Estimates for ideal, clean interfaces

CuPd(110)/Ti2N(111) (anti-rutile structure) interface by surrogate r²SCAN+rVV10 (remark: this method has passed no lab check, and failed one on pairs that react) → work of separation 3.3 J/m²